Surrogate-model predictions

## LaMg(100) on a LaGa2(10-12) substrate
ML-estimated r2SCAN+rVV10 results
work of separation: 2.11 J/m²

## NiAl(110) on MgB-ended MgB2(10−14) (aluminium diboride structure)
ML-estimated r2SCAN+rVV10 results
remark: this method has passed no lab check, and failed one on pairs that react
work of separation: 2.3 J/m²

## ScSb(100) on a Hf2Si(001) substrate
ML-estimated r2SCAN+rVV10 results
work of separation: 2.82 J/m²

## P-62m TaN(11-20) on P4/mmm FePd(001)
ML-estimated r2SCAN+rVV10 results
work of separation: 4.24 J/m²

## Cr3C2(001) on an AlGaAs2(001) [zincblende (100)] substrate
ML-estimated r2SCAN+rVV10 results
remark: this method failed a lab check: work of separation
work of separation: 2.38 J/m²

## AgInS2(110) on a Pb2ZrTiO6(100) [perovskite (110)] substrate
ML-estimated r2SCAN+rVV10 results
work of separation: 0.87 J/m²

## Pm-3m YMg(110) on C2 Ni5Ge3(100)
ML-estimated r2SCAN+rVV10 results
work of separation: 3.32 J/m²

## P21/m Pt6Si5(001) on R-3m B6As(0001)
ML-estimated r2SCAN+rVV10 results
remark: this method failed a lab check: work of separation
work of separation: 3.61 J/m²

## cubic La(100) on a Mg2NF(100) substrate
ML-estimated r2SCAN+rVV10 results
remark: this method failed a lab check: work of separation
work of separation: 1.34 J/m²

## Pa-3 PdSb2(110) on Fd-3m LaRu2(110)
ML-estimated r2SCAN+rVV10 results
work of separation: 2.77 J/m²

## Au(111)/N-terminated Ti3AlN(111) interface
ML-estimated r2SCAN+rVV10 results
remark: this method has passed no lab check, and failed one on pairs that react
work of separation: 2.23 J/m²

## Ca(110) on a cubic ZnS(110) substrate
ML-estimated r2SCAN+rVV10 results
remark: this method failed a lab check: work of separation
work of separation: 1.71 J/m²

## Pm-3m FeCo(110) on P63/mmc Nb2GaC(0001)
ML-estimated r2SCAN+rVV10 results
work of separation: 5.11 J/m²

## Th(111) on a Cd(0001) substrate
ML-estimated r2SCAN+rVV10 results
work of separation: 1.81 J/m²

## WC(11-20) on a Ru(10-11) substrate
ML-estimated r2SCAN+rVV10 results
work of separation: 6.21 J/m²

## Cmcm ZrSi2(010) on Pm-3m Ba3SnO(100)
ML-estimated r2SCAN+rVV10 results
work of separation: 2.06 J/m²